compound & space group & theory & reflectance at 633 nm [%] \\
\hline
orthorhombic Ni2GaAs & #59 & ML-DFT-r2SCAN & 56.2 \\